Neural-network predictions for possibly hypothetical materials (not first-principles results)

Sr2NaIO6 in C2/m | ML-DFT (r2SCAN) | electron effective mass 0.57 m_0
GaAlCs5SbCl18 in P1 | ML-r2SCAN+rVV10 | electron effective mass 8.7 m_0